Estimated by a model fitted to DFT

{"compound": "MoP2(010) on a CaWO4(001) substrate", "method": "surrogate r²SCAN+rVV10", "remark": "this method failed a lab check: work of separation", "work of separation [J/m²]": 0.28}
{"compound": "CrB4(101) on a tetragonal BaTiO3(100) substrate", "method": "surrogate r²SCAN+rVV10", "remark": "this method failed a lab check: work of separation", "work of separation [J/m²]": 1.83}
{"compound": "YGa2(10-11) on a hexagonal Si3N4(10-10) substrate", "method": "surrogate r²SCAN+rVV10", "remark": "this method failed a lab check: work of separation", "work of separation [J/m²]": 2.52}
{"compound": "P63/mmc Mg(10-11) on P42/mnm MgF2(100)", "method": "surrogate r²SCAN+rVV10", "remark": "this method failed a lab check: work of separation", "work of separation [J/m²]": 0.54}
{"compound": "Ni3Si(110) on a TaN(10-10) (P-62m) substrate", "method": "surrogate r²SCAN+rVV10", "work of separation [J/m²]": 4.32}
{"compound": "Pt(111) on a Ni2Si(101) substrate", "method": "surrogate r²SCAN+rVV10", "work of separation [J/m²]": 4.29}
{"compound": "R-3c Ni3C(01-12) on P21/c LaVO4(011)", "method": "surrogate r²SCAN+rVV10", "remark": "this method failed a lab check: work of separation", "work of separation [J/m²]": 1.04}
{"compound": "BaSnO3(100) on a BiOBr(001) substrate", "method": "surrogate r²SCAN+rVV10", "work of separation [J/m²]": 0.43}